MgMoO3 (Cm) by ML-r2SCAN+U → average electron effective mass 5.3 m₀
F2 Fr1 Rb1 (P4/nmm, tetragonal) by ML-r²SCAN → average electron effective mass 0.42 m₀
Ca3 In1 Sb3 (Cmce, orthorhombic) by ML-r2SCAN+rVV10 → average electron effective mass 0.41 m₀
Ga10 H10 I4 O2 Pt1 (C2/m, monoclinic) by ML-r2SCAN+rVV10 → average electron effective mass 0.64 m₀